Estimates for ideal, clean interfaces

Fm-3m LuS(100) on Cmce CoGe2(201)
functional: surrogate r²SCAN+rVV10
interface separation energy: 2.03 J m⁻²